Machine-learning estimates

We ran ML-r2SCAN+rVV10 on BL Li2MoSe4 (remark: this method failed a lab check) and found that its work of separation is 0.226 J/m².